Properties predicted by machine learning for known or invented materials (not first-principles results):

Co4MoTi5 (space group P4/mmm, tetragonal) by ML-GGA-PBEsol → phonon-limited resistivity at 300 K 28.4 μΩ cm
Cu3Cd4MgLi (space group R-3, rhombohedral) by ML-r²SCAN → phonon-limited resistivity at 300 K 6.8 μΩ cm
AlW2Si3 (space group P3112, trigonal) by ML-r²SCAN → phonon-limited resistivity at 300 K 37.9 μΩ cm
CrRhIr2 (space group Amm2) by ML-r²SCAN → phonon-limited resistivity at 300 K 15.8 μΩ cm
Sr3MgSn5Te2Ru4 (space group C2/c, monoclinic) by ML-PBEsol + SOC → phonon-limited resistivity at 300 K 111 μΩ cm
Al9Pt2Lu3 (space group Imm2, orthorhombic) by ML-r²SCAN → phonon-limited resistivity at 300 K 27.4 μΩ cm
GdNi2GeZn2 (space group Cmmm, orthorhombic) by ML-GGA-PBEsol → phonon-limited resistivity at 300 K 22.6 μΩ cm
ordered Mg0.25Zn0.75 (space group Pm-3m, cubic) by ML-r²SCAN → phonon-limited resistivity at 300 K 5.9 μΩ cm
Ir24Hg3Co3Tl (space group Cm, monoclinic) by ML-r²SCAN → phonon-limited resistivity at 300 K 51 μΩ cm
ordered Ta0.75Nb0.25Si (space group Cmmm, orthorhombic) by ML-r²SCAN → phonon-limited resistivity at 300 K 28.7 μΩ cm
Pd2Ir3BiTiZr4 (space group P4/mbm, tetragonal) by ML-r²SCAN → phonon-limited resistivity at 300 K 54 μΩ cm
Ti6Te9Mo3O5 (space group C2/m) by ML-r²SCAN → phonon-limited resistivity at 300 K 152 μΩ cm
Y3RhAg2 (space group Cm) by ML-r²SCAN → phonon-limited resistivity at 300 K 40.8 μΩ cm
Bi2Ba10As2P5 (space group Pm-3m, cubic) by ML-GGA-PBEsol → phonon-limited resistivity at 300 K 146 μΩ cm
W2CaSi2 (space group Pbcn, orthorhombic) by ML-r²SCAN → phonon-limited resistivity at 300 K 74 μΩ cm
PrNd2YAg4 (space group I4/mmm) by ML-r²SCAN → phonon-limited resistivity at 300 K 34.9 μΩ cm
Al2MoMgB8 (space group P6/mmm, hexagonal) by ML-PBEsol + SOC → phonon-limited resistivity at 300 K 11.8 μΩ cm
Zr2As (space group Imma, orthorhombic) by ML-PBEsol + SOC → phonon-limited resistivity at 300 K 64 μΩ cm
Os2TaHf3N (space group Fd-3m, cubic) by ML-r²SCAN → phonon-limited resistivity at 300 K 84 μΩ cm
ReMoP2 (space group Pmc21, orthorhombic) by ML-PBEsol + SOC → phonon-limited resistivity at 300 K 66 μΩ cm
InPd5P (space group P4/mmm, tetragonal) by ML-r²SCAN → phonon-limited resistivity at 300 K 12.2 μΩ cm
RuZr3O (space group Cmcm, orthorhombic) by ML-r²SCAN → phonon-limited resistivity at 300 K 74 μΩ cm
InPt2Y (space group P63/mmc, hexagonal) by ML-PBEsol + SOC → phonon-limited resistivity at 300 K 25.7 μΩ cm
CuSe (space group Cmcm, orthorhombic) by ML-r²SCAN → phonon-limited resistivity at 300 K 40.1 μΩ cm
ErCuGa (space group P63mc) by ML-r²SCAN → phonon-limited resistivity at 300 K 25.7 μΩ cm
Ti3NbB3 (space group Cmcm) by ML-r²SCAN → phonon-limited resistivity at 300 K 35.2 μΩ cm
V2MoSm2 (space group P4mm) by ML-r²SCAN → phonon-limited resistivity at 300 K 79 μΩ cm
Mn6C2N (space group P-31m) by ML-r²SCAN → phonon-limited resistivity at 300 K 58 μΩ cm
Cu8Pt (space group I4/mmm, tetragonal) by ML-r²SCAN → phonon-limited resistivity at 300 K 2.99 μΩ cm
TaTi2InLiC2O3 (space group R3m, rhombohedral) by ML-GGA-PBEsol → phonon-limited resistivity at 300 K 39.6 μΩ cm
Ti2SiSe2 (space group P-3m1) by ML-r²SCAN → phonon-limited resistivity at 300 K 50 μΩ cm
Nb2ScN (space group Cmmm, orthorhombic) by ML-r²SCAN → phonon-limited resistivity at 300 K 25.0 μΩ cm